These calculated values have been blurred a little, so none is exact.

The short answer is that the approximate HSE binding energy of the complex (isolated defects minus complex) for Fermi level at the host's own trapped hole's level for the Sc$_\text{Zr}$–Nb$_\text{Zr}$ center in monoclinic ZrO$_2$ (P2$_1$/c) (remark: the host may rearrange around Sc_Zr(+1)) is about -0.36 eV.
Applied to a ScW gate on a-ZrO$_2$ (remark: a learned potential made the glass; doubtful), approximate r2SCAN with HSE06 band edges gives the φ$_{Bp}$ as about 3.99 eV.
Note on C on B's site next to N on B's site in h-BN (P63/mmc): binding energy of the complex (isolated defects minus complex) for (C$_\text{B}$-N$_\text{B}$) (q = +2) from C$_\text{B}$ (q = +1) + N$_\text{B}$ (q = +1) with approximate HSE is -1.3 eV.
Turning to the V$_\text{Ga}$–W$_\text{In}$ center in monoclinic InGaZnO$_4$ (P2/m, alloy with ordered site occupancy) (remark: W_In–v_Ga can rearrange into a lower defect; W_In(+3) may not be converged; v_Ga(-2) can rearrange into a lower defect; v_Ga can rearrange into a lower defect), the approximate HSE binding energy of the complex (isolated defects minus complex) for (W$_\text{In}$-V$_\text{Ga}$) (q = +1) from W$_\text{In}$ (q = +3) + V$_\text{Ga}$ (q = -2) amounts to about 2.32 eV.
